# ML estimates for possibly hypothetical materials (not calculations)

- KHF₂ (potassium hydrogen fluoride) in I4/mcm, Au-on-F substitution (AuF), optimal growth conditions for forming the defect: ML-r2SCAN with HSE06 band edges (remark: further charges may be stable) defect formation energy at mid-gap 3.19 eV
- amorphous Si72Ta28 oxide: ML-r2SCAN (remark: a learned potential made the glass) formation energy per atom (ΔEf) -2.92 eV/atom